Surrogate-model predictions

I4/mmm MoSi2 (110)/P63mc BeO (10-10) stack by ML-predicted r²SCAN+rVV10 (remark: this method failed a lab check: work of separation) => ideal work of separation 1.35 J/m2